Every entry in this file is a machine-learned estimate of what the listed functional would return, not a calculated or measured result. Some random noise has been added.

Q: What is the ML-predicted r2SCAN work of separation (relaxed, with the impurity staying on whichever surface gives the lower energy) for SrO-ended SrTiO3(001) (cubic perovskite structure) covered first with an amount of H equivalent to 0.85 ML and then with Nb(110) (remark: not checked against measurements)? A: 0.4 J/m².
The ML-predicted r2SCAN data give the relaxed work of separation for Bi(0001) on ZrSiO4(101) (zircon structure) with 4.1 C atoms per square nanometre between them (remark: not checked against measurements) as about 0.48 J/m².
ML-predicted HSE06 | the Nb interstitial and one Co atom in an interstitial position in adjacent positions in the monoclinic HfO2 lattice | pair binding energy (energy of the isolated neutral defects minus that of the neutral pair) | 0.01 eV
Using ML-predicted HSE06, we find that the defect-pair binding energy (all species neutral, positive for attraction) for the nearest-neighbour configuration of Cl substituting for Si and substitutional Ni on the Si site in Si is 2.2 eV.
For Ni(111)/rock salt-type ZrN(110) with 7.9 atoms of H per square nanometre between film and substrate (remark: not checked against measurements), ML-predicted r2SCAN gives the relaxed interfacial work of separation as 2.1 J/m².
Applied to the Cu(111)/ZrN(110) (rock salt structure) boundary decorated with N at 0.55 monolayer coverage (remark: not checked against measurements), ML-predicted r2SCAN gives the interfacial work of separation as about 2.8 J/m².
When the Co_i defect at the interface that Si(111) forms with LaOs2 (remark: an idealized interface) is treated with ML-predicted r2SCAN, the bulk-to-interface segregation energy is about -2.2 eV.
According to ML-predicted r2SCAN, the best-site segregation energy (interface minus semiconductor interior) for N on the Ge sublattice where ScSi meets Ge(001) (remark: an idealized interface) equals -3.72 eV.
The interfacial work of separation that ML-predicted r2SCAN+rVV10 assigns to Ce(001) deposited over an amount of F equivalent to 1.00 ML on C40-type TaSi2(10-11) (remark: this method has passed no lab check, and failed one on pairs that react) is about 2.47 J/m2.
Turning to Cd(0001) bonded to LiNbO3(11-20) (lithium niobate structure) with an amount of Al equivalent to 1 ML in between (remark: this method failed a lab check: a work of adhesion's change between two substrates), the ML-predicted r2SCAN+rVV10 relaxed separation energy per unit area amounts to 0.9 J/m2.
This section concerns the nearest-neighbour configuration of the Ag-on-Ge substitution and Be substituting for Ge in Ge, whose pair binding energy (neutral charge states, negative if unbound) in ML-predicted HSE06 is 0.7 eV.
In this work, the neutral-pair binding energy for a single Zn interstitial with the Sc_Ti substitutional defect as its nearest neighbour in tetragonal SrTiO3 at the ML-predicted HSE06 level is 3.48 eV.
Turning to Si2N2O (Cmc21) containing the Ta_Si substitutional defect and the Ca_N substitutional defect as nearest neighbours, the ML-predicted HSE06 binding energy (separated minus paired, all defects neutral) amounts to 4.5 eV.
Next is an interstitial Ni atom where YPd3 meets Ge(001) (remark: an idealized interface), where ML-predicted r2SCAN puts the bulk-to-interface segregation energy at about -1.3 eV.
ML-predicted HSE06 defect-pair binding energy for one In atom in place of a host Si atom with a single F atom replacing Ge as its nearest neighbour in SiGe (remark: all defects neutral): 2.0 eV.
